Machine-learning estimates, not calculations

| compound | functional | remark | work of separation W_sep [J m-2] |
|---|---|---|---|
| orthorhombic Y₃Ge₅(001) on top of MgCu2-type HfMo₂(100) | estimated r²SCAN+rVV10 | - | 3.67 |
| hexagonal Re(0001) on top of orthorhombic Si₂N₂O(100) | estimated r²SCAN+rVV10 | this method failed a lab check: work of separation | 3.03 |
| film of In(101) on B-terminated AlB₂(0001) (aluminium diboride structure) | estimated r²SCAN+rVV10 | this method has passed no lab check, and failed one on pairs that react | 1.38 |
| Pm-3m RuAl(111) on P63/mmc PtSn(10-10) | estimated r²SCAN+rVV10 | - | 3.19 |
| cubic RuS₂(100) on top of tetragonal ZnSiAs₂(100) | estimated r²SCAN+rVV10 | - | 1.04 |
| NaCl-type TbAs(100) on top of body-centered cubic Ta(111) | estimated r²SCAN+rVV10 | - | 2.51 |
| cubic Nb₃Pt(100) on top of orthorhombic Ca₃VN₃(100) | estimated r²SCAN+rVV10 | this method failed a lab check: work of separation | 1.78 |
| P21/m Nb2Se3(10-1) on Fm-3m SrCl2(110) | estimated r²SCAN+rVV10 | this method failed a lab check: work of separation | 0.41 |
| P-3m1 SnSe2(0001) on Fm-3m SnTe(100) | estimated r²SCAN+rVV10 | - | 0.35 |
| P6/mmm YSi2(10-11) on Pm-3m SrZrO3(100) | estimated r²SCAN+rVV10 | this method failed a lab check: work of separation | 0.96 |
| hexagonal close-packed Lu(101̄1) on top of face-centered cubic Al(110) | estimated r²SCAN+rVV10 | - | 2.58 |
| monoclinic Pt₃Si(111̄) on top of tetragonal K₂MgH₄(001) | estimated r²SCAN+rVV10 | this method failed a lab check: work of separation | 0.99 |